Estimates, from a fitted model

Columns: ML-estimated unit-cell parameter c [Å]; ML-estimated T_m [K]; ML-estimated room-temperature thermal conductivity [W/(cm K)]
Ce₃P₅Pt (space group P6₃/mcm, no. 193) = 8.2 1795 0.019
ZnNiO (space group P6̄2m, no. 189) = 4.06 1408 0.13
SmNiTl (space group P6̄2m, no. 189) = 3.87 1304 0.09
V₁.₀₇Nb₀.₉₃SeC (space group P6₃/mmc, no. 194) = 12.7 2105 0.14
TbSn₂Au₂ (space group I4/mmm, no. 139) = 12.3 1259 0.23
DySi4Ni6 (space group P-6m2) = 5.2 1693 0.16
Hg₀.₉₄Ca₁.₉₅Pb₀.₀₅CuS₄.₀₈ (space group P4/mmm, no. 123) = 8.4 1252 0.009
Ce₂H₂CO₂ (space group P3̄m1, no. 164) = 8.2 1500 0.026